Surrogate-model predictions

We ran surrogate r²SCAN+rVV10 on P42/nmc ZrO2(101) on Pnma ThS2(011) and found that its work of separation (WoS) is 1.2 J/m2.
We ran surrogate r²SCAN+rVV10 on the L12 HfIr<sub>3</sub>(111)/Cu3Au-type PaIr<sub>3</sub>(100) interface and found that its work of separation (WoS) is 5.1 J/m2.
We ran surrogate r²SCAN+rVV10 on the orthorhombic InGaN<sub>2</sub>(010) [wurtzite (10-10)]/tetragonal AlGaAs<sub>2</sub>(112) [zincblende (110)] interface and found that its work of separation (WoS) is 2.2 J/m2.
When Co(0001) on Al-ended Nb2AlC(0001) (211 MAX structure) is calculated with surrogate r²SCAN+rVV10 (remark: this method has passed no lab check, and failed one on pairs that react), the interfacial cleavage energy is 4 J/m2.